These calculated values have been blurred a little, so none is exact.

For oxygen-site fluorine paired with indium-site germanium in c-indium oxide, we find the approximate HSE06 binding energy for neutral defects (isolated defects minus complex) to be -0.5 eV.
The value we adopt for the approximate HSE06 binding energy for neutral defects (isolated defects minus complex) of gallium-site beryllium paired with gallium on the antimony site in gallium antimonide (GaSb) (remark: Ga_Sb(0) may not be converged) is 0.38 eV.
[approximate HSE06] The binding energy for neutral defects (isolated defects minus complex) for zinc-site aluminum paired with tellurium-site phosphorus in zinc telluride (ZnTe) is 2.98 eV.
For reference, the approximate HSE06 binding energy for neutral defects (isolated defects minus complex) for tin-site gallium paired with oxygen-site nitrogen in alpha-tin monoxide is about 0.66 eV.
For reference, the approximate HSE06 binding energy for neutral defects (isolated defects minus complex) for cadmium-site indium paired with a vacancy on the cadmium sublattice in cadmium telluride (CdTe) is about 1.18 eV.
According to approximate HSE06, the binding energy for neutral defects (isolated defects minus complex) for a hydrogen interstitial defect paired with a hydrogen interstitial defect in aluminum arsenide (AlAs) equals 3.27 eV.
[approximate HSE06] The binding energy for neutral defects (isolated defects minus complex) for boron-site carbon paired with a vacancy on the nitrogen sublattice in c-boron nitride (remark: C_B–v_N can rearrange into a lower defect; v_N can rearrange into a lower defect) is 3.46 eV.
Going by approximate HSE06, the binding energy for neutral defects (isolated defects minus complex) for oxygen-site nitrogen paired with indium-site zinc in bixbyite indium oxide (Ia-3, No. 206) should be about 1.67 eV.
Density functional theory with approximate HSE06 puts the binding energy for neutral defects (isolated defects minus complex) for As on N's site next to Ge on Ga's site in wurtzite GaN (P63mc) at 0.24 eV.
Approximate HSE06 predicts the binding energy for neutral defects (isolated defects minus complex) for aluminum-site beryllium paired with aluminum-site zirconium in aluminum nitride (AlN) to be 4.45 eV.
In this work, the binding energy for neutral defects (isolated defects minus complex) for substitutional antimony paired with substitutional antimony in silicon (Si) at the approximate HSE06 level is -0.82 eV.
Turning to oxygen-site nitrogen paired with a vacancy on the scandium sublattice in bixbyite scandium oxide, the approximate HSE06 binding energy for neutral defects (isolated defects minus complex) amounts to about 4.5 eV.
Estimated binding energy for neutral defects (isolated defects minus complex) for aluminum-site germanium paired with a hydrogen interstitial defect in α-alumina (R-3c, No. 167) (approximate HSE06): about 2.85 eV.
For the binding energy for neutral defects (isolated defects minus complex) for aluminum-site yttrium paired with aluminum-site zinc in alpha-alumina (R-3c, No. 167), the approximate HSE06 value is about 0.23 eV.
The approximate HSE06 binding energy for neutral defects (isolated defects minus complex) for hafnium-site lutetium paired with oxygen-site nitrogen in baddeleyite-type hafnium oxide is about 1.17 eV.
The approximate HSE06 binding energy for neutral defects (isolated defects minus complex) for substitutional tin paired with substitutional tin in diamond (carbon) (remark: Sn_C–Sn_C(0) may not be converged) is -4.7 eV.
